Estimates, from a fitted model

# ML-estimated θ_D [K]; ML-estimated thermal conductivity k [W m⁻¹ K⁻¹]; ML-estimated melting temperature [kelvin]
Zr2Pd3Si = 284 5.6 1800
Nd2Ir2S7 = 313 3.53 1700
CaZnAs [I41md] = 299 2.71 1500
TmMnGa = 290 3.38 1500
Nd2Hg17 = 116 12.7 670
AlPt0.9Au0.1 = 322 22.6 1700
MnSb2S2O4F12 = 184 0.86 430
LaAsS = 320 2.07 1900
CuIn2Pd = 218 52 1000
SrCr2P2 = 345 18.5 1700
B2In = 437 66 1400
Zn2InAgO4 = 324 6.3 1600
SrNiGe3 = 321 28.6 1200
CoGeRuO = 337 5.5 1400
EuCo2Sn9 = 223 10.1 920
SrGa9Pt2 = 248 21.1 990